Q: What does ML-r2SCAN give for SrSc4AgO3 in P1?
A: The ωp,min is 0.9 eV.

Task: estimate the ML-r2SCAN result for Sr2YAg2As3 in No. 2.
Answer: ωp,min 0.3 eV

Task: estimate the ML-r2SCAN result for Mn6Co7Ge4Pd7 in No. 139.
Answer: ωp,min 4.0 eV

Task: estimate the ML-r2SCAN result for Mg4Zn2CuAs in No. 38.
Answer: ωp,min 3.0 eV

Q: What does ML-r2SCAN give for ScTa2V2 in I4/mmm?
A: The ωp,min is 2.3 eV.

Q: What does ML-r2SCAN give for YCo2Ga2Na in No. 123?
A: The ωp,min is 1.6 eV.

Task: estimate the ML-r2SCAN result for Mg5Ir2In4 in Pbam.
Answer: ωp,min 3.5 eV

Task: estimate the ML-r2SCAN result for Co2NiGa3 in No. 164.
Answer: ωp,min 5.1 eV

Q: What does ML-r2SCAN give for Zr2IrPd in No. 123?
A: The ωp,min is 4.4 eV.

Task: estimate the ML-r2SCAN result for Sc4ZnC2S in No. 187.
Answer: ωp,min 0.4 eV

Task: estimate the ML-r2SCAN result for BaAu2Zn9 in No. 141.
Answer: ωp,min 3.2 eV

Q: What does ML-r2SCAN give for Ca3Ti2VN6 in No. 11?
A: The ωp,min is 0.8 eV.

Q: What does ML-r2SCAN give for Hf4AlN in No. 10?
A: The ωp,min is 2.2 eV.

Q: What does ML-r2SCAN give for Ba2Ir6SnB in P4/mmm?
A: The ωp,min is 2.5 eV.

Q: What does ML-r2SCAN give for Ba6In5N in No. 167?
A: The ωp,min is 1.0 eV.

Q: What does ML-r2SCAN+U give for Sr2Ba3Co4FeO15 in R3m?
A: The ωp,min is 1.1 eV.

Q: What does ML-r2SCAN give for SrAg4Ge2 in No. 65?
A: The ωp,min is 5.4 eV.

Q: What does ML-r2SCAN give for Sr7ZnRu3O18 in No. 74?
A: The ωp,min is 0.4 eV.

Q: What does ML-r2SCAN give for LaRu2Ga2 in I4/mmm?
A: The ωp,min is 3.0 eV.

Task: estimate the ML-r2SCAN result for V3CTe in No. 63.
Answer: ωp,min 1.8 eV

Task: estimate the ML-r2SCAN result for La3Pd3Ga in No. 63.
Answer: ωp,min 2.2 eV

Q: What does ML-r2SCAN give for Ca16Hf8Al7Au in No. 2?
A: The ωp,min is 1.0 eV.

Q: What does ML-r2SCAN+rVV10 give for Ti4CuN2 in Cmcm?
A: The ωp,min is 2.2 eV.

Q: What does ML-r2SCAN give for Ca3RhPd in P-1?
A: The ωp,min is 2.5 eV.

Task: estimate the ML-r2SCAN result for Sc3PdGa3Si2 in No. 189.
Answer: ωp,min 2.9 eV

Q: What does ML-r2SCAN+rVV10 give for Y6Al6InAs2 in No. 127?
A: The ωp,min is 2.1 eV.

Task: estimate the ML-r2SCAN result for Pt3Ba7 in No. 191.
Answer: ωp,min 1.9 eV

Task: estimate the ML-r2SCAN result for SrZr2Ti2Ni2Sn in No. 4.
Answer: ωp,min 1.1 eV

Q: What does ML-r2SCAN give for NiNbMn2 in No. 123?
A: The ωp,min is 3.3 eV.

Q: What does ML-r2SCAN give for BaRuAlP in No. 129?
A: The ωp,min is 1.1 eV.

Q: What does ML-r2SCAN give for Ti3NbN4 in No. 187?
A: The ωp,min is 3.3 eV.

Q: What does ML-r2SCAN give for PtSi4 in No. 125?
A: The ωp,min is 3.8 eV.